Neither calculated nor measured, every value below is a machine-learned model's estimate of what the named method would find. Some random noise has been added.

The estimated r2SCAN meta-GGA data give the segregation energy (negative when the best interface site is more stable than a site inside the semiconductor) for the C interstitial at the plane of contact between Sc$_{3}$Si$_{5}$ and Si(001) (remark: an idealized interface) as about -2.29 eV.
Question: For the Al(111)/B-terminated AlB$_{2}$(0001) junction incorporating 8.6 atoms of Zr per square nanometre (remark: this method has passed no lab check, and failed one on pairs that react), what is the relaxed work of separation (impurity left on the energetically preferred surface) in estimated r2SCAN+rVV10? Answer: 3.3 J m-2.
The estimated r2SCAN meta-GGA prediction for the relaxed separation work (lower of the values for leaving the impurity on the film or on the substrate) of TiSi(001) covered first with 1.1e15 B atoms per square centimetre and then with Ga(010) (remark: not checked against measurements) is 1.7 J m-2.
Result for the Cu(111)/B-terminated NbB$_{2}$(0001) interface after the addition of 9.3e14 N atoms per square centimetre (remark: not checked against measurements), estimated r2SCAN meta-GGA level, relaxed separation work (lower of the values for leaving the impurity on the film or on the substrate): 0.6 J m-2.
